Compound & Space group & Theory & Ionization potential [eV] \\
\hline
GeSe₃Sn (001) surface & C2/m, monoclinic & ML-r2SCAN+D4 & 5.45 \\